Estimated by a model fitted to DFT

{"compound": "Y4C5(110)/PbTe(110) interface", "method": "ML-estimated r2SCAN+rVV10", "remark": "this method failed a lab check: work of separation", "work of separation per unit area [J m⁻²]": 1.02}
{"compound": "LaSn3(110)/Ta3Al2C(100) interface", "method": "ML-estimated r2SCAN+rVV10", "work of separation per unit area [J m⁻²]": 2.57}
{"compound": "P42/mnm IrO2(110) on Fd-3m ZnAl2S4(100)", "method": "ML-estimated r2SCAN+rVV10", "remark": "this method failed a lab check: work of separation", "work of separation per unit area [J m⁻²]": 1.76}
{"compound": "SrCuAs(10-10)/InP(110) interface", "method": "ML-estimated r2SCAN+rVV10", "work of separation per unit area [J m⁻²]": 1.03}
{"compound": "Pm-3m LaPd3(110) on F-43m TiPtGe(110)", "method": "ML-estimated r2SCAN+rVV10", "remark": "this method failed a lab check: work of separation", "work of separation per unit area [J m⁻²]": 3.39}
{"compound": "CuInS2(101)/rhombohedral BaTiO3(11-20) interface", "method": "ML-estimated r2SCAN+rVV10", "work of separation per unit area [J m⁻²]": 0.83}
{"compound": "CaMoO4(112)/TeO2(110) interface", "method": "ML-estimated r2SCAN+rVV10", "work of separation per unit area [J m⁻²]": 0.66}
{"compound": "Cs2GeF6(111)/AlN(0001)A interface", "method": "ML-estimated r2SCAN+rVV10", "work of separation per unit area [J m⁻²]": 1.07}
{"compound": "NbB(010) (CrB structure)–Os(0001) interface", "method": "ML-estimated r2SCAN+rVV10", "remark": "this method has passed no lab check, and failed one on pairs that react", "interface separation energy [J m⁻²]": 5.34}
{"compound": "Ta5Si3(110)/Hf(10-11) interface", "method": "ML-estimated r2SCAN+rVV10", "work of separation per unit area [J m⁻²]": 4.15}
{"compound": "CuTe(001)/MnTe(10-10) interface", "method": "ML-estimated r2SCAN+rVV10", "remark": "this method failed a lab check: work of separation", "work of separation per unit area [J m⁻²]": 0.38}
{"compound": "CuAlTe2(110)/trigonal GeO2(10-11) interface", "method": "ML-estimated r2SCAN+rVV10", "work of separation per unit area [J m⁻²]": 1.13}
{"compound": "PdSi(101)/SrMg2Sb2(0001) interface", "method": "ML-estimated r2SCAN+rVV10", "remark": "this method failed a lab check: work of separation", "work of separation per unit area [J m⁻²]": 1.47}
{"compound": "NbAu2(10-10)/La2O2Te(101) interface", "method": "ML-estimated r2SCAN+rVV10", "remark": "this method failed a lab check: work of separation", "work of separation per unit area [J m⁻²]": 1.58}
{"compound": "KAuO2(010)/XeF2(101) interface", "method": "ML-estimated r2SCAN+rVV10", "work of separation per unit area [J m⁻²]": 0.21}
{"compound": "CuAl(10-1)/WSi2(101) interface", "method": "ML-estimated r2SCAN+rVV10", "work of separation per unit area [J m⁻²]": 2.93}